Estimates, from a fitted model

For each compound: ML-estimated melting point [K]; ML-estimated formation energy [eV per atom]; ML-estimated Debye characteristic temperature [K]; ML-estimated bulk modulus [GPa]
Hf3O2: 2624, -2.26, 371, 210
As1 Rb3 Se3: 847, -1.06, 141, 14
Cd1 K2 Se4 Si1: 1070, -1.04, 187, 23
MgVSi: 1680, -0.30, 508, 100
Hf0.57Zr0.43: 2070, -0.06, 241, 100
Nd1 O3 Yb1: 2591, -3.75, 391, 150
F (fluorine): 78.0, -0.22, 157, 4.0
Ga0.06Al0.94Cl3: 434, -1.81, 231, 15
O17 Y2: 538, -0.78, 283, 22
F4 S1 Tl6: 687, -1.37, 117, 23
Cr2 Fe1: 1736, 0.06, 543, 210
Ga1 I6 Yb1: 688, -1.04, 105, 12
Au1 Hg1: 686, -0.06, 112, 80
Ca4 O13 Y6: 2360, -3.68, 491, 120
Cd1 Ir1 Mo1 O6: 1257, -1.45, 341, 130
Cu3 Pb1: 976, 0.06, 229, 100
Gd1 Sn4: 1014, -0.45, 199, 57
Al1 H4 Rb1: 504, -0.29, 235, 10
H2BeF4: 291, -2.49, 282, 10
Bi2 Ni3 Te2: 981, -0.19, 168, 54
Rb0.89Cs1.11TeBr6: 933, -1.17, 122, 13
Cl8 Ru1 Se1: 380, -0.55, 148, 10
Ag12 Cu1 O16 Te3: 1022, -0.59, 239, 80
Os2Pd3: 1927, 0.09, 368, 260
Bi0.85Sb0.15Br3 (space group #148): 552, -0.70, 115, 13
IrAg2: 1510, 0.24, 268, 160
Br3 Co1 Na3 O12 Sm1: 851, -1.13, 312, 44
Be5 Zr1: 1959, -0.27, 799, 130
Sn2 Yb1: 1186, -0.61, 205, 53
Al6 Ce1 Dy2 Pt7: 1826, -1.11, 247, 150
Al4Tl9Cd2P3Se20: 876, -0.55, 141, 23
Dy1 S4 Sb1: 1221, -1.07, 244, 48